Machine-learning estimates, not calculations

{"formula": "monoclinic hafnium oxide", "case": "copper–nitrogen defect pair (Cu_i–N_i)", "xc": "estimated HSE06", "remark": "shallow levels aren't counted", "(+2/+3) charge transition level below the CBM [eV]": 3.79}